These calculated values have been blurred a little, so none is exact.

The approximate HSE06 with spin–orbit coupling value of the Ec(In0.6875Ga0.3125As0.6875P0.3125) - Ec(In0.625Ga0.375As0.25P0.75) for the In0.625Ga0.375As0.25P0.75–In0.6875Ga0.3125As0.6875P0.3125 heterointerface on InP(001) is -0.24 eV.
Q: What is the approximate HSE06 hybrid DFT charge-state transition level (-/3-) referenced to the VBM for a defect pair of a Cu interstitial defect and C incorporated on the O sublattice in α-aluminum oxide (remark: the host may rearrange around C_O–Cu_i(-3); a level of C_O–Cu_i may be missing)? A: about 8.3 eV.
For a defect pair of a Cu interstitial defect and Mg incorporated on the Hf sublattice in baddeleyite-type hafnia, the charge-state transition level (-/3-) referenced to the VBM at the approximate HSE06 hybrid DFT level of theory is about 5.22 eV.
In approximate HSE06 hybrid DFT, the metastable charge-state transition level (-/2-) under the CBM associated with a defect pair of La incorporated on the Zr sublattice and C incorporated on the O sublattice in HZO (Pc, chemically ordered alloy) is about 1.7 eV.
Using approximate HSE06 hybrid DFT, we find that the Eb (Fermi level in the middle of the gap, positive means attraction) for a defect pair of Sb incorporated on the Ge sublattice and Sb incorporated on the Ge sublattice in argutite (germania) is -0.63 eV.
For the lanthanum scandate–bismuth scandate heterointerface on BiScO3(001) (remark: this method failed a lab check: barrier for electrons), approximate dielectric-dependent hybrid with spin–orbit coupling gives the Ec(BiScO3) - Ec(LaScO3) as about -1.7 eV.
For S on N's site next to a vacancy of N in wurtzite AlN (P63mc), approximate HSE06 hybrid DFT gives the Eb (neutral pair from neutral constituents, positive means attraction) as 1.36 eV.
Evaluating the Eb (Zn(Ga)⁻ + V(O)²⁺ → (Zn(Ga)-V(O))⁺, positive means attraction) for a defect pair of a vacancy on the O sublattice and a Zn-on-Ga antisite in IGZO (P2/m, chemically ordered alloy) with approximate HSE06 hybrid DFT gives about 1.1 eV.
